Machine-learning estimates for known or invented materials (not calculations).

| crystal | symmetry | case | theory | result |
|---|---|---|---|---|
| tetragonal BiGa2Y5 | I4/mcm, #140 | (321) surface | ML-RPBE | RPBE ΔE_ads(*O) -3.49 eV |
| monoclinic BO6ScSiSr | P2_1/c, #14 | (10-2) surface | an ML model of the study of adsorption in HSE06 (starting from r2SCAN's structures) | HSE06 adsorption energy of CH3 1.73 eV |
| orthorhombic CaO6Sr2Te | Pccn, #56 | (110) surface | an ML model of the study of adsorption in HSE06 (starting from r2SCAN's structures) | F adsorption energy (HSE06) -0.05 eV |
| monoclinic Hf2O7Sr3 | P2/c, #13 | (100) surface | ML-DFT-r2SCAN | hydrogen adsorption energy calculated with the r²SCAN functional 1.05 eV |
| La5ScMg6 | Cmmm | (100) surface | ML-DFT-r2SCAN | r²SCAN adsorption energy of OOH 1.39 eV |
| orthorhombic GeMo2N4 | Aem2, #39 | (010) surface | ML-BEEF-vdW, on RPBE's structures | ΔE_ads of H* (DFT, BEEF-vdW) -0.78 eV |
| Au2HgIn | Pmmn | (001) surface | ML-DFT-r2SCAN | nitrogen adsorption energy calculated with the r²SCAN functional 2.46 eV |
| monoclinic Li2Se3U | C2/m, #12 | (11-1) surface | ML-RPBE | RPBE ΔE_ads(*H) 0.60 eV |